{"formula": "Ta12.6W9Nb5.7O72.7 glass", "xc": "ML-r2SCAN+rVV10", "remark": "a learned potential made the glass", "elastic modulus (E) [GPa]": 58}
{"formula": "germanium-silicon-arsenic-tellurium glass (9 at.% Ge, 15 at.% Si, 25 at.% As and 51 at.% Te)", "xc": "ML-r2SCAN+rVV10", "remark": "a learned potential made the glass", "elastic modulus (E) [GPa]": 20.6}
{"formula": "La28.4Ga11.6O60 glass", "xc": "ML-r2SCAN+rVV10", "remark": "a learned potential made the glass", "elastic modulus (E) [GPa]": 81}
{"formula": "cobalt-silicon-boron glass (49 at.% Co, 35 at.% Si and 16 at.% B)", "xc": "ML-r2SCAN", "remark": "a learned potential made the glass; the modulus is about 15% above a fully relaxed glass's", "elastic modulus (E) [GPa]": 197}
{"formula": "SiB0.75C4.5 glass (mass density 2.708 g cm⁻³)", "xc": "ML-r2SCAN+rVV10", "remark": "a learned potential made the glass", "elastic modulus (E) [GPa]": 311}
{"formula": "amorphous Pb36Al16As5Te43", "xc": "ML-r2SCAN+rVV10", "remark": "a learned potential made the glass", "elastic modulus (E) [GPa]": 26.4}
{"formula": "strontium-nitrogen glass (43 at.% Sr and 57 at.% N, mass density 2.154 g cm⁻³)", "xc": "ML-r2SCAN+rVV10", "remark": "a learned potential made the glass", "elastic modulus (E) [GPa]": 50.7}
{"formula": "glassy nickel-lanthanum-carbon (65 at.% Ni, 9 at.% La and 26 at.% C)", "xc": "ML-r2SCAN", "remark": "a learned potential made the glass; the modulus is about 15% above a fully relaxed glass's", "elastic modulus (E) [GPa]": 109}
{"formula": "amorphous Zr58La29P13", "xc": "ML-r2SCAN", "remark": "a learned potential made the glass; the modulus is about 15% above a fully relaxed glass's", "elastic modulus (E) [GPa]": 56}
{"formula": "amorphous Mg79Cr11Sr10 oxide", "xc": "ML-r2SCAN+rVV10", "remark": "a learned potential made the glass", "elastic modulus (E) [GPa]": 107}
{"formula": "Si28.1Zr5.5B3.2Ca2.8O31.4N29 glass", "xc": "ML-r2SCAN+rVV10", "remark": "a learned potential made the glass", "elastic modulus (E) [GPa]": 129}
{"formula": "amorphous In47W24Zn15As14 oxide", "xc": "ML-r2SCAN+rVV10", "remark": "a learned potential made the glass", "elastic modulus (E) [GPa]": 76}
{"formula": "amorphous Zn46Bi40Se14 oxide", "xc": "ML-r2SCAN+rVV10", "remark": "a learned potential made the glass", "elastic modulus (E) [GPa]": 52.7}
{"formula": "amorphous Ca71Zr16Fe13", "xc": "ML-r2SCAN", "remark": "a learned potential made the glass; the modulus is about 15% above a fully relaxed glass's", "elastic modulus (E) [GPa]": 21.1}
{"formula": "Zn21.4Mg16.7Ga9.5O52.4 glass", "xc": "ML-r2SCAN+rVV10", "remark": "a learned potential made the glass", "elastic modulus (E) [GPa]": 102}
{"formula": "Hf12.8Zr9.9La8.5Al4.3O64.5 glass", "xc": "ML-r2SCAN+rVV10", "remark": "a learned potential made the glass", "elastic modulus (E) [GPa]": 121}
{"formula": "potassium-arsenic-selenium glass (21 at.% K, 53 at.% As and 26 at.% Se)", "xc": "ML-r2SCAN+rVV10", "remark": "a learned potential made the glass", "elastic modulus (E) [GPa]": 19.8}
{"formula": "C:H glass (43 at.% C and 57 at.% H, mass density 2.457 g cm⁻³)", "xc": "ML-r2SCAN+rVV10", "remark": "a learned potential made the glass", "elastic modulus (E) [GPa]": 381}
{"formula": "Zn15.5Sn12.2Ta9.2O63 glass", "xc": "ML-r2SCAN+rVV10", "remark": "a learned potential made the glass", "elastic modulus (E) [GPa]": 108}
{"formula": "Zn18.8In18.4Ga6.6O56.2 glass", "xc": "ML-r2SCAN+rVV10", "remark": "a learned potential made the glass", "elastic modulus (E) [GPa]": 102}
{"formula": "antimony-tellurium-sulfur glass (35 at.% Sb, 22 at.% Te and 43 at.% S)", "xc": "ML-r2SCAN+rVV10", "remark": "a learned potential made the glass", "elastic modulus (E) [GPa]": 20.4}
{"formula": "Si30.2B6.2O51.5N12.1 glass", "xc": "ML-r2SCAN+rVV10", "remark": "a learned potential made the glass", "elastic modulus (E) [GPa]": 81}
{"formula": "tantalum-arsenic-antimony glass (6 at.% Ta, 35 at.% As and 59 at.% Sb)", "xc": "ML-r2SCAN+rVV10", "remark": "a learned potential made the glass", "elastic modulus (E) [GPa]": 34.8}
{"formula": "amorphous Ti73La22Si5 oxide", "xc": "ML-r2SCAN+rVV10", "remark": "a learned potential made the glass", "elastic modulus (E) [GPa]": 108}